# Neural-network predictions

Cs1 O6 Ta1 Te1 [Imma, No. 74], neutral tantalum vacancy defect, Ta-rich by ML-DFT-r2SCAN → defect formation energy 15.70 eV
Sr7Cu2Ag2TlAs4 [Cm], neutral Ag vacancy, Ag-rich by ML-r2SCAN+rVV10 → defect formation energy 0.37 eV
B3NbO7 [P-1], neutral Nb vacancy, Nb-rich by ML-DFT-r2SCAN → defect formation energy 15.33 eV
Co1 Mn4 Si1 [P4/mcc, No. 124], neutral cobalt vacancy defect, Co-rich by ML-DFT-r2SCAN → defect formation energy 1.63 eV
Ho2 O4 Sn1 [Cmce, No. 64], neutral oxygen vacancy defect, O-rich by ML-DFT-r2SCAN → defect formation energy 5.43 eV
O6 Sc1 Sr2 Zr1 [P6/mmm, No. 191], neutral oxygen vacancy defect, O-rich by ML-DFT-r2SCAN → defect formation energy -0.40 eV
Hf4 O18 Ta5 [P42/mnm, No. 136], neutral oxygen vacancy defect, O-rich by ML-DFT-r2SCAN → defect formation energy 6.22 eV
Al1 Li1 P2 S6 [C2, No. 5], neutral sulfur vacancy defect, S-rich by ML-DFT-r2SCAN → defect formation energy 1.14 eV
Al1 Mn1 Se5 Sr2 [P1, No. 1], neutral selenium vacancy defect, Se-rich by ML-DFT-r2SCAN → defect formation energy 1.00 eV
Co4Cr5O19 [P-1], neutral O vacancy, O-rich by ML-r2SCAN+U → defect formation energy 2.10 eV
O11 Sn1 Sr1 V2 W1 [P21/m, No. 11], neutral tin vacancy defect, Sn-rich by ML-DFT-r2SCAN → defect formation energy 9.55 eV
Gd1 La7 O12 [I212121, No. 24], neutral lanthanum vacancy defect, La-rich by ML-DFT-r2SCAN → defect formation energy 12.59 eV
Mg1 O1 Ru2 [P63/mmc, No. 194], neutral ruthenium vacancy defect, Ru-rich by ML-DFT-r2SCAN → defect formation energy 0.24 eV
Ca1 Ge3 In2 S4 Se6 [Fddd, No. 70], neutral calcium vacancy defect, Ca-rich by ML-DFT-r2SCAN → defect formation energy 6.64 eV
Zr2V3Ir [P63/mmc], neutral Zr vacancy, Zr-rich by ML-DFT-r2SCAN → defect formation energy 4.38 eV
Bi1 Cr5 S4 [I4/m, No. 87], neutral sulfur vacancy defect, S-rich by ML-r2SCAN+rVV10 → defect formation energy 3.26 eV
ScVTh [Cmcm], neutral V vacancy, V-rich by ML-DFT-r2SCAN → defect formation energy 1.32 eV
BaNiAl4 [Cmcm], neutral Ni vacancy, Ni-rich by ML-DFT-r2SCAN → defect formation energy 1.87 eV
Co2 La1 Si2 Y1 [P4mm, No. 99], neutral silicon vacancy defect, Si-rich by ML-DFT-r2SCAN → defect formation energy 3.54 eV
B3 AlSb, neutral antimony vacancy defect, Sb-rich by ML-r2SCAN+rVV10 → defect formation energy 4.23 eV
As2 Si1 Zn1 [P-42c, No. 112], neutral zinc vacancy defect, Zn-rich by ML-r2SCAN+rVV10 → defect formation energy 2.15 eV
Ga4 Mn1 Os3 Y2 [C222, No. 21], neutral yttrium vacancy defect, Y-rich by ML-DFT-r2SCAN → defect formation energy 4.25 eV
Fe2 Mo1 O6 [Pbcn, No. 60], neutral oxygen vacancy defect, O-rich by ML-r2SCAN+U → defect formation energy 3.04 eV
YZn2AgPt2S6 [P21212], neutral Ag vacancy, Ag-rich by ML-r2SCAN+rVV10 → defect formation energy 0.79 eV
ScRh4Ir6 [I-42m], neutral Ir vacancy, Ir-rich by ML-DFT-r2SCAN → defect formation energy 1.51 eV
Fe1 O11 P4 [P21/c, No. 14], neutral iron vacancy defect, Fe-rich by ML-r2SCAN+U → defect formation energy 3.36 eV
Ba3 Cr2 S8 [C2, No. 5], neutral sulfur vacancy defect, S-rich by ML-r2SCAN+U → defect formation energy 0.61 eV
Al8 As7 P1 [F-43m, No. 216], neutral phosphorus vacancy defect, P-rich by ML-DFT-r2SCAN → defect formation energy 4.66 eV
Mg1 Ta2 [P42/mnm, No. 136], neutral magnesium vacancy defect, Mg-rich by ML-DFT-r2SCAN → defect formation energy 2.25 eV
Ge2 O8 Ti3 [C2/m, No. 12], neutral oxygen vacancy defect, O-rich by ML-r2SCAN+rVV10 → defect formation energy 4.84 eV
B2 Ni11 [I-43m, No. 217], neutral nickel vacancy defect, Ni-rich by ML-DFT-r2SCAN → defect formation energy 0.95 eV
Ca4S3 [R-3m], neutral Ca vacancy, Ca-rich by ML-DFT-r2SCAN → defect formation energy 1.55 eV